This document contains no calculations or measurements, only machine-learned estimates of what each named method would give. Some random noise has been added.

Turning to the TiAl(101)/rock salt-type LiCl(110) stack with S at a coverage of 0.38 ML between the layers (remark: this method failed a lab check: a work of adhesion's change between two substrates), the ML-predicted r2SCAN+rVV10 relaxed work of adhesion amounts to about 0.4 J/m2.
ML-predicted HSE06 puts the defect binding energy (pair and separate parts all uncharged, positive means bound) for P on the Zn sublattice adjacent to a single Ta interstitial in wurtzite ZnO at 2.75 eV.
When the Pd(111)/RuO2(110) (rutile structure) interface with Si at a coverage of 0.58 ML (remark: this method has passed no lab check, and failed one on pairs that react) is treated with ML-predicted r2SCAN+rVV10, the film-substrate work of separation (including relaxation, with the impurity remaining on the surface where it is more stable) is 3.3 J/m².
Here the interstitial binding energy (relative to the existing neutral cluster and a distant neutral interstitial, positive if bound) for a vacant site bordered by four Sn in substitutional positions in germanium after capturing a single F interstitial is given by ML-predicted HSE06 as 1.1 eV.
The ML-predicted HSE06 data give the binding energy (separated minus paired, all defects neutral) for a single Na interstitial paired with an interstitial Cr atom at nearest-neighbour distance in cubic BN as 3.0 eV.
The ML-predicted HSE06 result for the binding energy (cost of moving the two defects far apart, all species neutral) of Hf substituting for Ge in the first coordination shell of the Nb-on-Si substitution in SiGe is 2.1 eV.
